PdRe on an a-HfO2 substrate, with 2 O/nm² at the interface; ML-r2SCAN (remark: a learned potential made the glass; this method failed a lab check); effective work function: 4.74 eV
Zr3Ta on an a-ZrO2 substrate; ML-r2SCAN (remark: a learned potential made the glass; this method failed a lab check); effective work function: 3.73 eV
Ti3Ca on an a-ZrO2 substrate, with 7 O/nm² at the interface; ML-r2SCAN (remark: a learned potential made the glass; this method failed a lab check); effective work function: 3.50 eV
crystalline TiW on amorphous Al2O3 with 7 O/nm² between them; ML-r2SCAN (remark: a learned potential made the glass; this method failed a lab check); effective work function: 4.44 eV
Ru3Cr on an a-HfSiO4 substrate; ML-r2SCAN (remark: a learned potential made the glass; this method failed a lab check); effective work function: 4.50 eV
Ti3Al on an a-HfO2 substrate, with 4.5 O/nm² at the interface; ML-r2SCAN (remark: a learned potential made the glass; this method failed a lab check); effective work function: 3.68 eV
SbAg on an a-HfO2 substrate; ML-r2SCAN (remark: a learned potential made the glass; this method failed a lab check); effective work function: 4.44 eV
largely disordered Ru3Mg on amorphous ZrO2; ML-r2SCAN (remark: a learned potential made the glass; this method failed a lab check); effective work function: 4.04 eV
Sn3Al on amorphous Al2O3 with 4.5 O/nm² between them; ML-r2SCAN (remark: a learned potential made the glass; this method failed a lab check); effective work function: 4.47 eV
Ta3W on an a-ZrO2 substrate; ML-r2SCAN (remark: a learned potential made the glass; this method failed a lab check); effective work function: 3.94 eV
ReIn on an a-HfO2 substrate; ML-r2SCAN (remark: a learned potential made the glass; this method failed a lab check); effective work function: 4.05 eV
crystalline MnMo on an a-Al2O3 substrate; ML-r2SCAN (remark: a learned potential made the glass; this method failed a lab check); effective work function: 4.24 eV
ZrV on an a-HfO2 substrate; ML-r2SCAN (remark: a learned potential made the glass; this method failed a lab check); effective work function: 3.53 eV
crystalline Zr3WN4 on an a-HfSiO4 substrate; ML-r2SCAN (remark: a learned potential made the glass; this method failed a lab check); effective work function: 4.60 eV
Cu3Al on an a-HfSiO4 substrate; ML-r2SCAN (remark: a learned potential made the glass; this method failed a lab check); effective work function: 4.20 eV
Pt3Ga on amorphous Al2O3; ML-r2SCAN (remark: a learned potential made the glass; this method failed a lab check); effective work function: 5.01 eV
RhRu on an a-Al2O3 substrate, with 2 O/nm² at the interface; ML-r2SCAN (remark: a learned potential made the glass; this method failed a lab check); effective work function: 5.00 eV
Ag3Rh on an a-ZrO2 substrate; ML-r2SCAN (remark: a learned potential made the glass; this method failed a lab check); effective work function: 4.22 eV
crystalline Ta3MoN4 on amorphous HfO2; ML-r2SCAN (remark: a learned potential made the glass; this method failed a lab check); effective work function: 4.76 eV
crystalline TaZrN2 on an a-HfO2 substrate; ML-r2SCAN (remark: a learned potential made the glass; this method failed a lab check); effective work function: 4.29 eV
crystalline LuPt on an a-HfSiO4 substrate; ML-r2SCAN (remark: a learned potential made the glass; this method failed a lab check); effective work function: 3.94 eV
Lu3Al on an a-Al2O3 substrate, with 2 O/nm² at the interface; ML-r2SCAN (remark: a learned potential made the glass; this method failed a lab check); effective work function: 3.38 eV
Ca3Si on an a-HfO2 substrate; ML-r2SCAN (remark: a learned potential made the glass; this method failed a lab check); effective work function: 3.22 eV
Be3Co on an a-Al2O3 substrate, with 2 O/nm² at the interface; ML-r2SCAN (remark: a learned potential made the glass; this method failed a lab check); effective work function: 3.77 eV
largely disordered AlCa on an a-SiO2 substrate; ML-r2SCAN (remark: a learned potential made the glass; this method failed a lab check); effective work function: 2.93 eV
Re3Al on amorphous Al2O3; ML-r2SCAN (remark: a learned potential made the glass; this method failed a lab check); effective work function: 3.94 eV
crystalline V on an a-SiO2 substrate; ML-r2SCAN (remark: a learned potential made the glass; this method failed a lab check); effective work function: 3.90 eV
largely disordered SrZr on an a-HfSiO4 substrate, with 2 O/nm² at the interface; ML-r2SCAN (remark: a learned potential made the glass; this method failed a lab check); effective work function: 3.63 eV
Ti3Zr on amorphous ZrO2 with 7 O/nm² between them; ML-r2SCAN (remark: a learned potential made the glass; this method failed a lab check); effective work function: 3.61 eV
PbAu on an a-Al2O3 substrate; ML-r2SCAN (remark: a learned potential made the glass; this method failed a lab check); effective work function: 4.06 eV
Cd3Cr on amorphous SiO2; ML-r2SCAN (remark: a learned potential made the glass; this method failed a lab check); effective work function: 3.84 eV
AlLu on an a-HfO2 substrate; ML-r2SCAN (remark: a learned potential made the glass; this method failed a lab check); effective work function: 3.35 eV